Properties predicted by machine learning for real and hypothetical materials.

Task: estimate the ML-DFT-r2SCAN result for orthorhombic PrCaZr2 (Cmcm).
Answer: colour CIELAB (L*) 81.3

Task: estimate the ML-DFT-r2SCAN result for tetragonal Mn2CoPdPt6 (P4/mmm).
Answer: colour CIELAB (L*) 83.3

Q: What does ML-DFT-r2SCAN give for orthorhombic Pd3MgPt2NiAl2 (Amm2)?
A: The colour CIELAB (L*) is 81.7.

Task: estimate the ML-DFT-r2SCAN result for hexagonal Y2IrAl3 (P6_3/mmc).
Answer: colour CIELAB (L*) 76.9

Task: estimate the ML-DFT-r2SCAN result for tetragonal LaMg6Sn4Pd7Rh (P-4m2).
Answer: colour CIELAB (L*) 77.2

Task: estimate the ML-DFT-r2SCAN result for MgIrAs (P4/nmm).
Answer: colour CIELAB (L*) 68.1

Task: estimate the ML-DFT-r2SCAN result for monoclinic Ba4InSn (C2/c).
Answer: colour CIELAB (L*) 73.4

Q: What does ML-DFT-r2SCAN give for Sr5Pt2Au2 (Cmce)?
A: The colour CIELAB (L*) is 72.6.

Q: What does ML-DFT-r2SCAN give for monoclinic As2NaCu2 (C2/c)?
A: The colour CIELAB (L*) is 68.7.

Task: estimate the ML-DFT-r2SCAN result for orthorhombic SrTa2C2 (Immm).
Answer: colour CIELAB (L*) 68.4

Task: estimate the ML-DFT-r2SCAN result for cubic Y2PtAg (Fm-3m).
Answer: colour CIELAB (L*) 68.0

Q: What does ML-DFT-r2SCAN give for orthorhombic MgSi3Pt7Pb (Immm)?
A: The colour CIELAB (L*) is 79.2.

Q: What does ML-DFT-r2SCAN give for HfBi (P213)?
A: The colour CIELAB (L*) is 75.3.

Q: What does ML-DFT-r2SCAN give for orthorhombic ZrNiGa2 (Cmcm)?
A: The colour CIELAB (L*) is 76.3.

Task: estimate the ML-DFT-r2SCAN result for tetragonal V7Ni9Rh9S32 (P4mm).
Answer: colour CIELAB (L*) 71.6

Task: estimate the ML-DFT-r2SCAN result for tetragonal Y2GaNi9 (P4/mmm).
Answer: colour CIELAB (L*) 82.4

Q: What does ML-DFT-r2SCAN give for triclinic Ni2ThSe4 (P-1)?
A: The colour CIELAB (L*) is 67.1.

Q: What does ML-DFT-r2SCAN give for Sr3In2Ge3 (Cmcm)?
A: The colour CIELAB (L*) is 77.0.

Task: estimate the ML-DFT-r2SCAN result for orthorhombic ErNiY (Pnma).
Answer: colour CIELAB (L*) 76.8

Task: estimate the ML-r²SCAN+rVV10 result for Pb4Se3 (Pc).
Answer: colour CIELAB (L*) 74.6

Q: What does ML-DFT-r2SCAN give for trigonal SrNiPd2P2 (P-3m1)?
A: The colour CIELAB (L*) is 74.8.

Q: What does ML-DFT-r2SCAN give for orthorhombic VZnPt (Pmmn)?
A: The colour CIELAB (L*) is 81.3.

Task: estimate the ML-DFT-r2SCAN result for rhombohedral Li6Pd2Si (R-3m).
Answer: colour CIELAB (L*) 81.3

Task: estimate the ML-r²SCAN+rVV10 result for orthorhombic CuHfSnSe3 (Pmma).
Answer: colour CIELAB (L*) 68.6